{"compound": "Bi₂Ti₃O₉", "space_group": "P3c1, No. 158", "method": "ML-DFT-r2SCAN", "phonon free energy at 200 K [meV per atom]": 49.5}